Estimates for ideal, clean interfaces

P-3m1 Ta2C(01-11) on F-43m AlP(100) was studied in ML-r²SCAN+rVV10 (remark: this method failed a lab check: work of separation), where its work of separation per unit area equals 2.56 J/m².
Within ML-r²SCAN+rVV10, tetragonal CdSnP2(100) with a delafossite PtCoO2(01-12) overlayer (remark: this method failed a lab check: work of separation) is found to have a work of separation per unit area of 1.35 J/m².